Rough figures, taken from calculations and perturbed at random

A fluorine atom occupying an oxygen lattice site neighboring a lanthanum atom occupying an aluminum lattice site in α-Al2O3 [#167] was studied in approximate DFT-HSE06 (remark: the host may rearrange around F_O–La_Al(+3)), where its transition level ε(3+/2+) measured down from the CBM equals 7.6 eV. Within approximate DFT-HSE06, Sn on Ga's site next to interstitial F in InGaZnO4 [P2/m] (an ordered alloy) is found to have a transition level ε(+/0) measured down from the CBM of 2.62 eV. A carbon atom occupying an oxygen lattice site neighboring a calcium atom occupying a hafnium lattice site in monoclinic HfO2 [#14] was studied in approximate DFT-HSE06 (remark: the host may rearrange around C_O–Ca_Hf(+4)), where its transition level ε(4+/2+) measured down from the CBM equals 2.52 eV. A vanadium atom occupying a silicon lattice site neighboring interstitial hydrogen in 4H-SiC was studied in approximate DFT-HSE06, where its transition level ε(2+/+) measured down from the CBM equals 2.91 eV. A substitutional aluminum dopant neighboring a substitutional nitrogen dopant in diamond-cubic Ge was studied in approximate DFT-HSE06, where its transition level ε(0/2−) measured down from the CBM equals 0.13 eV. Within approximate DFT-HSE06, a nitrogen atom occupying an oxygen lattice site neighboring a zirconium atom occupying a silicon lattice site in alpha-quartz SiO2 [#154] is found to have a transition level ε(0/−) measured down from the CBM of 4.36 eV. Interstitial hydrogen neighboring interstitial hydrogen in zinc-blende AlAs was studied in approximate DFT-HSE06 (remark: at or just beyond a band edge in HSE06), where its transition level ε(0/2−) measured down from the CBM equals 0.14 eV. A lanthanum atom occupying a zirconium lattice site neighboring a scandium atom occupying a zirconium lattice site in monoclinic ZrO2 [#14] was studied in approximate DFT-HSE06 (remark: the host may rearrange around La_Zr–Sc_Zr(+1); a lower state of La_Zr–Sc_Zr(+1) may be missing; the host may rearrange around La_Zr–Sc_Zr(0)), where its transition level ε(+/0) measured down from the CBM equals 3.83 eV. Within approximate DFT-HSE06, a rhenium atom occupying a molybdenum lattice site neighboring a molybdenum vacancy in 2H-MoS2 (remark: Re_Mo–v_Mo(-3) may not be converged; at or just beyond a band edge in HSE06) is found to have a transition level ε(2−/3−) measured down from the CBM of -0.38 eV. Within approximate DFT-HSE06, Mo on W's site next to interstitial H in 2H-WS2 [P63/mmc] is found to have a transition level ε(0/−) measured down from the CBM of 0.1 eV.